Learned estimates of DFT results (not simulated directly).

Calculations on cubic CuAgO2 (copper silver oxide) [Fm-3m] with ML-DFT-r2SCAN yield a phonon-limited resistivity at 300 K of 24 μΩ cm.
Calculations on hexagonal Sr-Mg-Pd compound SrMgPd [P-62m] with ML-DFT-r2SCAN yield a phonon-limited resistivity at 300 K of 19 μΩ cm.
Calculations on rhombohedral Tb4Te3 (terbium telluride) [R-3m] with ML-DFT-r2SCAN yield a phonon-limited resistivity at 300 K of 79 μΩ cm.
Calculations on tetragonal BaSrFe2Si2 (barium strontium iron silicide) [I4mm] with ML-PBEsol + SOC yield a phonon-limited resistivity at 300 K of 89 μΩ cm.
Calculations on tetragonal LaFeAs2 (lanthanum iron arsenide) [P4/nmm] with ML-DFT-PBEsol yield a phonon-limited resistivity at 300 K of 57 μΩ cm.
Calculations on rhombohedral Y-Co compound Y4Co3 [R-3m] with ML-DFT-r2SCAN yield a phonon-limited resistivity at 300 K of 49 μΩ cm.
Calculations on hexagonal Ba-In-Ag-Au compound Ba8In4Ag3Au3 [P-62m] with ML-DFT-r2SCAN yield a phonon-limited resistivity at 300 K of 126 μΩ cm.
Calculations on cubic Y-Nb-Ru compound YNbRu2 [Fm-3m] with ML-DFT-r2SCAN yield a phonon-limited resistivity at 300 K of 16 μΩ cm.